Estimated by a model fitted to DFT

Fm-3m YP(100) on Fm-3m Rh2P(100)
functional: ML-estimated r²SCAN+rVV10
separation work: 3.74 J/m2

tetragonal NbRu(101) covered by monoclinic Nb2Se(100)
functional: ML-estimated r²SCAN+rVV10
separation work: 2.95 J/m2

monoclinic In6S7(001) covered by tetragonal SnO(001)
functional: ML-estimated r²SCAN+rVV10
separation work: 0.34 J/m2

P-3m1 HfTe2(0001) on R-3m RbDyO2(10-11)
functional: ML-estimated r²SCAN+rVV10
remark: this method failed a lab check: work of separation
separation work: 0.32 J/m2

Pm-3m TbHg(100) on R-3m RbNdO2(0001)
functional: ML-estimated r²SCAN+rVV10
remark: this method failed a lab check: work of separation
separation work: 0.37 J/m2

CuAl2-structured W2B(101)–Zn(0001) interface
functional: ML-estimated r²SCAN+rVV10
remark: this method has passed no lab check, and failed one on pairs that react
ideal work of separation (W_sep): 3.18 J/m2

cubic Co2MnSi(110) covered by cubic Au(110)
functional: ML-estimated r²SCAN+rVV10
separation work: 2.98 J/m2

orthorhombic NiSb2(101) covered by cubic VIr3(110)
functional: ML-estimated r²SCAN+rVV10
separation work: 2.99 J/m2

cubic ZnTe(110) covered by tetragonal TaAs(001)
functional: ML-estimated r²SCAN+rVV10
remark: this method failed a lab check: work of separation
separation work: 2 J/m2

orthorhombic MoGe2(001) covered by hexagonal Sr(10-10)
functional: ML-estimated r²SCAN+rVV10
separation work: 2.26 J/m2

tetragonal Dy2O2Te(103) covered by cubic Ag(111)
functional: ML-estimated r²SCAN+rVV10
remark: this method failed a lab check: work of separation
separation work: 0.9 J/m2

cubic GeTe(111) covered by tetragonal AlInAs2(100) [zincblende (110)]
functional: ML-estimated r²SCAN+rVV10
separation work: 0.55 J/m2

hexagonal Ru(10-11) covered by hexagonal NbB2(10-11)
functional: ML-estimated r²SCAN+rVV10
separation work: 4.56 J/m2

hexagonal Zr(0001) covered by hexagonal NiSb(10-10)
functional: ML-estimated r²SCAN+rVV10
separation work: 2.96 J/m2

Fm-3m CsF(100) on I4/mmm Ba4As2O(001)
functional: ML-estimated r²SCAN+rVV10
separation work: 0.45 J/m2

zircon-structured HfSiO4(100)–NiAl(110) interface
functional: ML-estimated r²SCAN+rVV10
remark: this method failed a lab check: a work of adhesion's change between two substrates
ideal work of separation (W_sep): 0.82 J/m2

cubic ScPd3(110) covered by hexagonal Ni3N(0001)
functional: ML-estimated r²SCAN+rVV10
separation work: 3.51 J/m2

orthorhombic MoGe2(001) covered by tetragonal TaP(001)
functional: ML-estimated r²SCAN+rVV10
separation work: 4.97 J/m2

P213 CoSi(110) on Imma BaAg2(112)
functional: ML-estimated r²SCAN+rVV10
separation work: 2.01 J/m2

orthorhombic FeAl3Si2(001) covered by cubic Au(110)
functional: ML-estimated r²SCAN+rVV10
separation work: 3.42 J/m2

tetragonal Hf3Ge(100) covered by tetragonal NbAs(001)
functional: ML-estimated r²SCAN+rVV10
separation work: 4.1 J/m2

rhombohedral RbDyO2(10-11) covered by hexagonal YbSi2(10-11)
functional: ML-estimated r²SCAN+rVV10
remark: this method failed a lab check: work of separation
separation work: 0.79 J/m2

tetragonal OsAl2(110) covered by orthorhombic YF3(010)
functional: ML-estimated r²SCAN+rVV10
separation work: 0.49 J/m2

orthorhombic PtGe2(010) covered by orthorhombic CuSe2(101)
functional: ML-estimated r²SCAN+rVV10
separation work: 1.15 J/m2